Values estimated by a neural network (not simulated directly)

ML-r²SCAN predicts that orthorhombic Y25Al18Zn8In3Ge2Ir (Immm, orthorhombic) has a v_m of 3.34 km/s. ML-r²SCAN predicts that tetragonal thorium gold arsenide Th2Au4As5 (I4/mmm, tetragonal) has a v_m of 1.98 km/s.